Machine-learning estimates, not calculations

ZrTe2(0001)/PtCoO2(01-12); ML-predicted r²SCAN+rVV10; work of separation: 0.63 J/m²